Properties predicted by machine learning (not simulated directly):

Formula  Symmetry  Case  Method  Result
ordered Sr$_{2}$Sn$_{0.5}$Ge$_{0.5}$  R-3m  (0001) face  an ML model of the study of adsorption in HSE06 (starting from r2SCAN+rVV10's structures)  CO adsorption energy (HSE06) -0.60 eV
LaPtBN  P4/nmm  (001) face  ML-DFT (r2SCAN)  ΔE_H* (r2SCAN) -0.18 eV